Calculated results with some random noise added

Crystal  Space group  Case  Method  Remark  Result
polar orthorhombic HfO2  -  vacant O site beside a vacant Hf site  approximate HSE06  the host may rearrange around v_Hf–v_O(0)  energy of the 0/-2 transition above the valence band top 1.47 eV
bixbyite In2O3  Ia-3  Zr-on-In substitution directly beside substitutional N on the O site  approximate HSE06  N_O–Zr_In(+5) may not be converged; N_O–Zr_In(+3) has rearranged away from the named sites  transition level above valence band (+5/+3) 0.88 eV
zinc-blende GaAs  F-43m  C on As's site next to Se on As's site  approximate HSE06  -  Fermi-level-dependent binding energy at the conduction band's bottom 0.45 eV
4H-SiC  -  complex of F at a C site and a vacancy on the Si site  approximate HSE06  -  energy of the +2/+1 transition above the valence band top 1.05 eV
AlN  -  interstitial vanadium diffusion, charge state +2, unpaired electrons: 3  approximate r²SCAN  r2SCAN's barrier changed by +0.47 eV from the smaller supercell to the larger, so it may not be converged in the cell's size  migration energy for two-dimensional diffusion in the (0 0 1) plane 2.37 eV
low quartz (SiO2)  -  nearest-neighbour configuration of C occupying one Si site and Ga substituting for Si  approximate HSE06  the host may rearrange around C_Si–Ga_Si(+1)  binding energy (positive if they attract) (Fermi level at the valence band's top) 0.35 eV
zinc-blende GaP  -  Te on P's site next to a vacancy of Ga  approximate HSE06  v_Ga can rearrange into a lower defect  binding energy (positive if they attract) (between neutral defects) 3.21 eV
zinc-blende AlAs  F-43m  nearest-neighbor pair of a missing arsenic atom and a tellurium atom occupying an arsenic site  approximate HSE06  Te_As–v_As can rearrange into a lower defect  defect-pair binding energy for Te_As(+1) + v_As(+1) → Te_As–v_As(+2) -0.35 eV